# Properties predicted by machine learning

According to ML-r2SCAN+rVV10, LiMgHgSbTe (space group P3m1, no. 156) has a Young's modulus E of 44 GPa. According to ML-PBEsol, Gd2V2Ge2O (space group I4/mmm, no. 139) has a Young's modulus E of 171 GPa.